Neither calculated nor measured, every value below is a machine-learned model's estimate of what the named method would find. Some random noise has been added.

Density functional theory with surrogate HSE06 puts the trap binding energy (last interstitial only, all species neutral, positive if trapped) for an interstitial Cl atom trapped by a vacancy whose nearest neighbours include two B in germanium at 4.0 eV.
The surrogate HSE06 pair dissociation energy (energy needed to split the neutral pair into isolated neutral defects) for Re on the Zn sublattice and Na at a site normally held by Zn in adjacent positions in the wurtzite ZnO lattice is 3.53 eV.
For the defect-defect binding energy for the Au_i defect and one Pd atom in an interstitial position on neighbouring sites in SiGe, ordered as zinc blende (the real alloy is random) (remark: all defects neutral), the surrogate HSE06 value is about 1.2 eV.
The surrogate HSE06 functional places the neutral-pair binding energy for the nearest-neighbour pair of a single Co atom replacing Ti and one Se atom in place of a host O atom in TiO2 (P42/mnm) at 1.2 eV.
